Output of a DFT surrogate for materials that may not exist (not calculations)

We ran ML-r2SCAN+rVV10 with HSE06 band edges on Pt(001) on NaCl(110) (rock salt structure) and found that its n-type Schottky barrier height is 3.1 eV.